According to ML-DFT-r2SCAN, triclinic C₂₆H₄₀P₂ (31̄2) in P1̄, No. 2 (from the bulk band edges) has an E_vac − E_VBM of 4.95 eV.

According to an ML model of a dielectric-dependent hybrid + spin-orbit coupling, Ca0.5Pb0.5TiO3/SrZr0.25Ti0.75O3 on PbZrO3(001) (remark: this method failed a lab check) has an Ec(SrZr₀.₂₅Ti₀.₇₅O₃) - Ec(Ca₀.₅Pb₀.₅TiO₃) of 0.14 eV.

According to ML-HSE06 + spin-orbit coupling, the junction between InAlAs (75% In) and In₀.₃₇₅Al₀.₅Ga₀.₁₂₅As (substrate: GaSb(001)) (remark: this method failed a lab check) has an Ec(In₀.₃₇₅Al₀.₅Ga₀.₁₂₅As) - Ec(In₀.₇₅Al₀.₂₅As) of 0.29 eV.

At the ML-r2SCAN+U, averaged at 300 K level, orthorhombic Mg₂CoV₂O₈ in Cmce, No. 64 shows an average hole effective mass of 5.0 mₑ.

At the ML-r2SCAN+rVV10 level, orthorhombic C₅H₅Br₂N₃ in Pbcn, No. 60 shows a bulk modulus B0 of 13.5 GPa.

At the ML-DFT-r2SCAN level, an amorphous SiO₂/HfO₂ gate stack with 75% P–25% Ca oxide dipole layer (remark: a learned potential made the glass; this method failed a lab check; the HfO2 is largely crystalline) shows a ΔVth of -0.546 V.

According to ML-DFT-r2SCAN, Ra2ZrF8 in Pnma (remark: without LO-TO splitting) has a highest Γ-point phonon frequency of 535 1/cm.

At the ML-DFT-r2SCAN level, tetragonal CsSc₂OTe₂ (001) in P4/mmm, No. 123 shows a surface energy per unit area of 0.23 J/m2.